In place of calculations or measurements, all entries below give a machine-learned model's estimate of what the named method would yield. Some random noise has been added.

ML-HSE06 hybrid DFT | a vacancy of N next to Mn on B's site in h-BN (P63/mmc) | pairing energy for neutral pair from neutral constituents (positive = bound) | 3.6 eV
Question: For W₂C(111) (ζ-Fe2N structure) covered first with 14.3 atoms/nm² of C and then with Ag(001) (remark: this method has passed no lab check, and failed one on pairs that react), what is the impurity-modified work of separation in ML-r2SCAN+rVV10? Answer: 1.6 J/m².
For a system consisting of interstitial B next to interstitial W in diamond-cubic Ge (Fd-3m), the ML-HSE06 hybrid DFT association energy for neutral pair from neutral constituents (positive means attraction) is 2.1 eV.
The ML-HSE06 hybrid DFT data give the binding energy of the added interstitial for the complex formed when one H atom in an interstitial position joins a vacancy with three Sb on neighbouring lattice sites in diamond cubic Si (remark: all defects neutral) as 2.39 eV.
ML-r2SCAN meta-GGA puts the interfacial dopant segregation energy for Al at an interstitial site at the boundary between Si(001) and a film of YGe (remark: an idealized interface) at -2.6 eV.
